Surrogate-model predictions

crystal & theory & remark & work of separation [J/m²] \\
\hline
face-centered cubic Al (111) with an orthorhombic CuSe$_{2}$ (010) overlayer & surrogate r2SCAN+rVV10 & - & 1.34 \\
emplectite BiCuS$_{2}$ (001) with a tetragonal AcOBr (001) overlayer & surrogate r2SCAN+rVV10 & - & 0.25 \\
Cr(110) on Li2O(110) (antifluorite structure) & surrogate r2SCAN+rVV10 & this method failed a lab check: a work of adhesion's change between two substrates & 1.71 \\
cubic LaRh$_{2}$ (100) with a cubic NbO (100) overlayer & surrogate r2SCAN+rVV10 & - & 3.58 \\
trigonal Ge$_{2}$As$_{2}$Te$_{5}$ (0001) with a trigonal HfS$_{2}$ (0001) overlayer & surrogate r2SCAN+rVV10 & - & 0.28 \\
hexagonal CrSb (10$\bar{1}$0) with a cubic LaPt$_{2}$ (100) overlayer & surrogate r2SCAN+rVV10 & - & 2.14 \\
rhombohedral Ba$_{2}$NF (01$\bar{1}$2) with a cubic SrTl (110) overlayer & surrogate r2SCAN+rVV10 & this method failed a lab check: work of separation & 0.37 \\
Fd-3m ZnCr2O4(111) on Pmc21 ScAlN2(100) [wurtzite (11-20)] & surrogate r2SCAN+rVV10 & - & 2.23 \\
cubic CsPbF$_{3}$ (110) with a cubic Ag$_{2}$O (100) overlayer & surrogate r2SCAN+rVV10 & - & 0.75 \\
cubic Laves phase MgCu$_{2}$ (111) with a hexagonal TaB$_{2}$ (0001) overlayer & surrogate r2SCAN+rVV10 & - & 4.2 \\
tetragonal Pd$_{4}$Se (100) with a body-centered cubic Nb (110) overlayer & surrogate r2SCAN+rVV10 & - & 4.71 \\
hexagonal MoP (0001) with a tetragonal NbPd$_{3}$ (101) overlayer & surrogate r2SCAN+rVV10 & - & 4.86 \\